Within ML-r2SCAN+rVV10, Ni2Bi2Se5 (Cmc21) is found to have an estimated direct gap E_g^dir of 0.50 eV.
Sr2Ni3MgF14 (P-1) was studied in ML-r2SCAN, where its estimated direct gap E_g^dir equals 0.64 eV.
Sr2Ir2O5 (Pnma) was studied in ML-r2SCAN+U, where its estimated direct gap E_g^dir equals 1.27 eV.
Within ML-HSE06, BiCuS2 (Pmn21) is found to have an estimated direct gap E_g^dir of 1.36 eV.
Within ML-r2SCAN+rVV10, Cs2TeO2 (Cmc21) is found to have an estimated direct gap E_g^dir of 2.35 eV.
Ca3Mn2SO9 (P21/c) was studied in ML-HSE06, where its estimated direct gap E_g^dir equals 2.14 eV.
KRbIn2Ni2I12 (P21/c) was studied in ML-r2SCAN+U, where its estimated direct gap E_g^dir equals 1.79 eV.
Within ML-r2SCAN+rVV10, Hg2Tc7F18 (P21/c) is found to have an estimated direct gap E_g^dir of 0.73 eV.